Surrogate-model predictions

* Fm-3m YP(100) grown on P4/nmm SrTiN2(001): ML-r²SCAN+rVV10 (remark: this method failed a lab check: work of separation) work of separation 1.43 J m-2
* P6_3/mmc Zr(0001) grown on Pca2_1 CoAsS(010): ML-r²SCAN+rVV10 (remark: this method failed a lab check: work of separation) work of separation 3.46 J m-2
* Pnnm Pd2B(101) grown on I4_1md NbAs(001): ML-r²SCAN+rVV10 work of separation 3.85 J m-2
* R-3c LaCuO3(11-20) on P4/mmm NbRu(101): ML-r²SCAN+rVV10 work of separation 5.13 J m-2
* I4_1md TaAs(001) grown on I-42m Zr3GeO8(101): ML-r²SCAN+rVV10 (remark: this method failed a lab check: work of separation) work of separation 0.39 J m-2
* I4/mcm W5Si3(110) grown on P6_3/mmc Pr(0001): ML-r²SCAN+rVV10 work of separation 3.09 J m-2
* Fd-3m Si(110) grown on R-3m Sr2NI(0001): ML-r²SCAN+rVV10 work of separation 0.51 J m-2
* P-421c Pd4S(100) on P63/mcm Hf5Ge3(10-10): ML-r²SCAN+rVV10 work of separation 4.78 J m-2
* Pbcn Rh2S3(100) grown on Cmcm BaZnOS(001): ML-r²SCAN+rVV10 work of separation 0.58 J m-2
* P2_1/c Pt5Se4(001) grown on Cmcm Zr3AlN(010): ML-r²SCAN+rVV10 work of separation 3.52 J m-2
* P-3m1 BaMg2Bi2(10-11) grown on P6_3/mmc GaS(0001): ML-r²SCAN+rVV10 work of separation 0.33 J m-2
* F-43m InAs(100) on Fm-3m CaSe(100): ML-r²SCAN+rVV10 work of separation 0.78 J m-2